Surrogate-model predictions for materials that may not exist (not simulated directly)

compound, symmetry, functional, refractive index in the long-wavelength limit
Ba6ZnHg2H18Se12O6, "P2_1/c, monoclinic", ML-r²SCAN shifted to the HSE06 gap, 2.16
Cu2NiSnSe4, "I-4, tetragonal", ML-r²SCAN shifted to the HSE06 gap, 4.01
K4RbGd3Br14, "P-3, trigonal", ML-r²SCAN+rVV10 shifted to the HSE06 gap, 1.72
Sr2Nb3V4Sn3O22, "P1, triclinic", ML-r²SCAN+U shifted to the HSE06 gap, 2.34
Mg2Zn14CdSi3Te23, P21, ML-r²SCAN shifted to the HSE06 gap, 2.75
RbLi3Ce2Br8Cl4, P21/c, ML-r²SCAN+rVV10 shifted to the HSE06 gap, 1.92
Tl2GeF4, "I4/mmm, tetragonal", ML-r²SCAN shifted to the HSE06 gap, 2.00
Na4FeBr6F, "Cm, monoclinic", ML-r²SCAN+U+rVV10 shifted to the HSE06 gap, 1.78
Ge2WO6, "C2/c, monoclinic", ML-r²SCAN+U shifted to the HSE06 gap, 2.00
AlTa3O9, "P2_1/m, monoclinic", ML-r²SCAN shifted to the HSE06 gap, 2.03
CaPdF6, Fm-3m, ML-r²SCAN+U shifted to the HSE06 gap, 1.543
Co2InSnO6, "R3, rhombohedral", ML-r²SCAN+U shifted to the HSE06 gap, 2.16
Rb3Ir2Br9, P63/mmc, ML-r²SCAN+U+rVV10 shifted to the HSE06 gap, 1.99
Cs3GdSc2Se6, "C2/m, monoclinic", ML-r²SCAN+rVV10 shifted to the HSE06 gap, 2.36
Li3GaAl2O6, "C2/m, monoclinic", ML-r²SCAN shifted to the HSE06 gap, 1.72
Ac4MnO7, "C2/m, monoclinic", ML-r²SCAN shifted to the HSE06 gap, 2.02
TlCaBr3, "Pnma, orthorhombic", ML-r²SCAN shifted to the HSE06 gap, 1.94
InCO, "C2/m, monoclinic", ML-r²SCAN shifted to the HSE06 gap, 2.23
Ra2CoMoO6, "P1, triclinic", ML-r²SCAN+U shifted to the HSE06 gap, 2.29
Mn3B7O13F, R3c, ML-r²SCAN+U shifted to the HSE06 gap, 1.66
Y2CeO6, Pnnm, ML-r²SCAN shifted to the HSE06 gap, 2.00
CsSbSe2, "P2_1/c, monoclinic", ML-r²SCAN+rVV10 shifted to the HSE06 gap, 2.60
HgO, "Pbcm, orthorhombic", ML-r²SCAN+rVV10 shifted to the HSE06 gap, 2.37
Tl3PaSn2S6, "C2/m, monoclinic", ML-r²SCAN+rVV10 shifted to the HSE06 gap, 3.01